Properties predicted by machine learning for materials that may not exist (not first-principles results)

Calculations on 1L-SnSe supported on Co (0001) with ML-r²SCAN+rVV10 yield an ideal work of separation (unrelaxed) of 2.30 J m-2.
Calculations on a Cmcm YGe (001)/I4/mmm Ba4Sb2O (001) Schottky contact with ML-r²SCAN+rVV10 with HSE06 band edges (remark: this method failed a lab check) yield an E_c − E_F at the interface of 0.15 eV.
Calculations on the In0.0625Ga0.9375As/In0.5Ga0.5P heterojunction, strained to GaAs (001) with ML-HSE06+SOC (remark: this method failed a lab check) yield a conduction band offset E_c(In0.5Ga0.5P) − E_c(In0.0625Ga0.9375As) of 0.26 eV.
With ML-r²SCAN, we obtain for the (221) face of dysprosium oxymolybdate [C2/c] (remark: 4f levels left out) an ionisation energy of 6.49 eV.
Calculations on Zn3PoO6 [R3] with ML-r²SCAN+U yield a hole eff. mass of 2.93 m0.
With ML-r²SCAN+rVV10, we obtain for W7Se10S12 [P1] an estimated band gap E_g of 1.45 eV.
Calculations on Pt on Sr's site in BeSr3F8 [Pm-3m] with ML-DD-RSH-CAM (remark: further charges may be stable) yield a transition level ε(0/-) measured from the VBM of 9.34 eV.
With ML-r²SCAN, we obtain for Lu2TiPdSeO8 [Pnma] an ε(0) of 15.8.
With ML-r²SCAN+rVV10, we obtain for bilayer Ta3IrSe8 (remark: this method failed a lab check) a work of adhesion of 0.342 J m-2.
Calculations on YOsO4 [P2_1] with ML-HSE yield an E_f of -2.14 eV/atom.
With ML-r²SCAN+rVV10 with HSE06 band edges, we obtain for 1L-BiOCl supported on Ta2Se (remark: this method failed a lab check) an E_c − E_F at the interface of -0.29 eV.
With ML-r²SCAN+rVV10, we obtain for Sr (001) on top of BN (110) (zinc blende type) (remark: this method failed a lab check) an interfacial work of separation of 0.88 J m-2.
Calculations on Mg4ZnHg3Se8 [P1] with ML-r²SCAN+rVV10 (remark: without LO-TO splitting) yield a highest Γ-point phonon frequency of 304 1/cm.
With ML-r²SCAN+U, we obtain for Ni3Lu4O6F6 [I-43m] a K_0 of 145 GPa.
Calculations on Y3MgCoCu4Ni7 [P-3m1] with ML-r²SCAN yield a plasma frequency of 2.74 eV.
Calculations on GdFeTeO6 [P-31c] (calculated at 300 K) with ML-r²SCAN+U yield a k_L (no isotope scattering) of 7.6 W m-1 K-1.